# Neural-network predictions for known or invented materials

| Compound | Theory | Remark | Young's modulus [GPa] |
|---|---|---|---|
| amorphous Fe85Ti15 oxide | ML-r2SCAN+rVV10 | a learned potential made the glass | 106 |
| amorphous Al47Cu20Ca19K14 oxide | ML-r2SCAN+rVV10 | a learned potential made the glass | 76 |
| Al$_{9}$Co$_{64}$O$_{27}$ glass (ρ = 2.151 g/cm³) | ML-r2SCAN+rVV10 | a learned potential made the glass | 138 |
| Ca$_{0.81}$Sn$_{0.19}$O$_{1.19}$ glass | ML-r2SCAN+rVV10 | a learned potential made the glass | 79 |
| As$_{7}$Mg$_{19}$Sb$_{69}$Se$_{5}$ glass | ML-r2SCAN+rVV10 | a learned potential made the glass | 38 |
| Hf$_{0.54}$Zr$_{0.16}$Ta$_{0.15}$Y$_{0.15}$O$_{2}$ glass | ML-r2SCAN+rVV10 | a learned potential made the glass | 135 |
| amorphous As36Se64 | ML-r2SCAN+rVV10 | a learned potential made the glass | 14 |
| S$_{80}$Se$_{9}$Si$_{11}$ glass | ML-r2SCAN+rVV10 | a learned potential made the glass | 11 |
| Ge$_{32}$Sb$_{20}$Se$_{34}$Si$_{14}$ glass | ML-r2SCAN+rVV10 | a learned potential made the glass | 34 |
| Ca$_{20}$H$_{36}$Zr$_{44}$ glass (ρ = 2.455 g/cm³) | ML-r2SCAN+rVV10 | a learned potential made the glass | 73 |
| ZrHfO$_{x}$N$_{y}$ glass (Zr:Hf = 61:39, O:N = 85:15) | ML-r2SCAN+rVV10 | a learned potential made the glass | 149 |
| amorphous Hf23As22Se21S34 | ML-r2SCAN+rVV10 | a learned potential made the glass | 38 |
| Hf$_{39}$O$_{61}$ glass (ρ = 2.042 g/cm³) | ML-r2SCAN+rVV10 | a learned potential made the glass | 157 |
| amorphous Sb31Ge25Te44 | ML-r2SCAN+rVV10 | a learned potential made the glass | 27 |
| Hf$_{0.41}$Zr$_{0.28}$La$_{0.18}$Al$_{0.13}$O$_{1.845}$ glass | ML-r2SCAN+rVV10 | a learned potential made the glass | 127 |
| amorphous Si54Al29Zr17 oxynitride with 52% N | ML-r2SCAN+rVV10 | a learned potential made the glass | 166 |
| SiZrBO$_{x}$N$_{y}$ glass (Si:Zr:B = 68:19:13, O:N = 84:16) | ML-r2SCAN+rVV10 | a learned potential made the glass | 82 |
| N$_{38}$Y$_{62}$ glass (ρ = 2.604 g/cm³) | ML-r2SCAN+rVV10 | a learned potential made the glass | 98 |
| AlYSiO$_{x}$N$_{y}$ glass (Al:Y:Si = 63:28:9, O:N = 52:48) | ML-r2SCAN+rVV10 | a learned potential made the glass | 154 |
| As$_{39}$Ge$_{32}$Te$_{29}$ glass | ML-r2SCAN+rVV10 | a learned potential made the glass | 31 |
| Sb$_{37}$Se$_{41}$Si$_{14}$Te$_{8}$ glass | ML-r2SCAN+rVV10 | a learned potential made the glass | 19 |
| Ge$_{23}$Se$_{10}$Te$_{67}$ glass | ML-r2SCAN+rVV10 | a learned potential made the glass | 19 |
| amorphous W36Si34Ge30 oxide | ML-r2SCAN+rVV10 | a learned potential made the glass | 42 |
| amorphous Ti50Si25Zr25 oxide | ML-r2SCAN+rVV10 | a learned potential made the glass | 105 |